Machine-learning estimates, not calculations

P63/mmc AlTi4N3(0001) on Pm-3m SrHg(100) | ML-r2SCAN+rVV10 | W_sep: 2.61 J m⁻²
RbLaO2 (10-14) (R-3m)/RbO (011) (Immm) interface | ML-r2SCAN+rVV10 | W_sep: 0.28 J m⁻²
Co (10-10) (P63/mmc)/TiSi (110) (Pnma) interface | ML-r2SCAN+rVV10 | W_sep: 3.42 J m⁻²
LaZn (110) (Pm-3m)/CdSnAs2 (110) (I-42d) interface | ML-r2SCAN+rVV10 (remark: this method failed a lab check: work of separation) | W_sep: 1.81 J m⁻²
Pt2Si (101) (I4/mmm)/IrO2 (100) (P42/mnm) interface | ML-r2SCAN+rVV10 | W_sep: 2.03 J m⁻²
Ru (10-10) (P63/mmc)/NbAs2 (001) (C2/m) interface | ML-r2SCAN+rVV10 | W_sep: 4.34 J m⁻²
Cmcm NiB(010) on Pm-3m KZnF3(100) | ML-r2SCAN+rVV10 (remark: this method failed a lab check: work of separation) | W_sep: 1.04 J m⁻²
TaON (100) (P21/c)/BAs (110) (F-43m) interface | ML-r2SCAN+rVV10 | W_sep: 1.85 J m⁻²